Neither calculated nor measured, every value below is a machine-learned model's estimate of what the named method would find. Some random noise has been added.

The complex binding energy for neutral defects (positive if bound) for the As-Cl pair (As(C)–Cl(C)) in 3C-carborundum (F-43m), according to ML-HSE06, is 0.4 eV.
With ML-HSE06, the binding energy (neutral defects, positive means attraction) for a complex of Ga incorporated on the N sublattice and a F interstitial in sinoite (N2OSi2) is 3.0 eV.
Checked the ML-HSE06 E_b (neutral defects, > 0 is attractive) for a vacancy–indium defect pair (v_{Se}–In_{W}) in 2H-tungsten diselenide (P63/mmc, No. 194) and got about 1.6 eV.
Within ML-HSE06, the Eb (positive if bound) for neutral defects for a chromium–fluorine defect pair (Cr_{Sn}–F_{O}) in cassiterite (stannic oxide) comes to 2.5 eV.
The ML-HSE06 value of the binding energy (positive if they attract) (between neutral defects) for a Ga vacancy adjacent to an interstitial Al atom in CuAu-I ordered In0.5Ga0.5As (an ordered alloy) is 3.8 eV.
Based on ML-HSE06, the binding energy of the complex (neutral pair from neutral constituents, positive = bound) for a defect pair of carbon on the indium site and selenium on the phosphorus site in ZB InP is estimated at 1.2 eV.
Evaluating the binding energy Eb for neutral pair from neutral constituents (energy cost of separating the pair) for the C_i–Fe_Zr pair in zircon-type ZrSiO4 with ML-HSE06 gives about 4.3 eV.
Within the ML-HSE06 approximation, the E_b for neutral defects (energy cost of separating the pair) for the tungsten-bismuth pair (W_{B}–Bi_{As}) in zinc blende boron arsenide takes the value 0.4 eV.
In the ML-HSE06 description of the Si_Zn-As_Zn associate in zinc monoselenide (ZnSe), the E_b (neutral defects, energy cost of separating the pair) is 1.2 eV.
For the binding energy (positive if they attract) (between neutral defects) of the Cd_Ce–Li_i complex in ceria (CeO2) (#225), ML-HSE06 yields 3.44 eV.
Applied to the complex formed by a missing Ti atom and Ti-site Ga (v<sub>Ti</sub>–Ga<sub>Ti</sub>) in anatase TiO<sub>2</sub> (No. 141), ML-HSE06 gives the pair binding energy for neutral pair from neutral constituents (energy cost of separating the pair) as about -1.4 eV.
The entry for a Bi–Sn defect pair (Bi_Ga–Sn_Ga) in GaN records the ML-HSE06 binding energy (neutral pair from neutral constituents, energy cost of separating the pair) as 0.9 eV.
The ML-HSE06 E_b (> 0 is attractive) for neutral defects for Sc at the Sn position paired with a Sn vacancy defect in tetragonal tin monoxide is 0.4 eV.
For S_O-Zr_La in hexagonal La₂O₃ (P-3m1), the pairing energy (neutral pair from neutral constituents, positive if bound) expected from ML-HSE06 is 0.2 eV.
